silica(10-10) (P3_221) covered by scandium disilicate (010) (C2/m) | ML-r2SCAN+rVV10 with HSE06 band edges | barrier height for holes going from the film to the substrate 0.33 eV
barium hydride (100) (Pnma) covered by magnesium aluminate (110) (Fd-3m) | ML-r2SCAN+rVV10 with HSE06 band edges | barrier height for holes going from the film to the substrate -2.03 eV
strontium tungstate (001) (I4_1/a) covered by selenium(10-10) (P3_121) | ML-r2SCAN+rVV10 with HSE06 band edges | barrier height for holes going from the film to the substrate 2.79 eV
AlGaN2(010) (Pmc2_1) [wurtzite (10-10)] covered by AlInN2(100) (Pmc2_1) [wurtzite (11-20)], lattice match 3 | ML-r2SCAN+rVV10 with HSE06 band edges | barrier height for holes going from the film to the substrate 0.55 eV
SiGe(110) (F-43m) covered by GST124(0001) (R-3m), lattice match 2 | ML-r2SCAN+rVV10 with HSE06 band edges | barrier height for holes going from the film to the substrate 0.09 eV
arsenic triselenide (010) (P2_1/c) covered by ruthenium diarsenide (010) (Pnnm) | ML-r2SCAN+rVV10 with HSE06 band edges | barrier height for holes going from the film to the substrate 0.04 eV
Ba2ZrO4(001) (I4/mmm) covered by tungsten disulfide (0001) (P6_3/mmc) | ML-r2SCAN+rVV10 with HSE06 band edges | barrier height for holes going from the film to the substrate -0.02 eV
P63mc AlN(11-20) on I41/amd In2S3(001) | ML-r2SCAN+rVV10 with HSE06 band edges | barrier height for holes going from the film to the substrate -0.31 eV
sodium chloride (100) (Fm-3m) covered by strontium pyroborate (001) (P2_1/c) | ML-r2SCAN+rVV10 with HSE06 band edges | barrier height for holes going from the film to the substrate 0.84 eV
zinc germanium phosphide (110) (I-42d) covered by boron nitride (110) (F-43m) | ML-r2SCAN+rVV10 with HSE06 band edges | barrier height for holes going from the film to the substrate -2.02 eV
Pcca BiGaO3(100) on R-3m Ca2PI(0001) | ML-r2SCAN+rVV10 with HSE06 band edges | barrier height for holes going from the film to the substrate -1.32 eV
molybdenum disulfide (0001) (P6_3/mmc) covered by CaCd2As2(0001) (P-3m1) | ML-r2SCAN+rVV10 with HSE06 band edges | barrier height for holes going from the film to the substrate 1.16 eV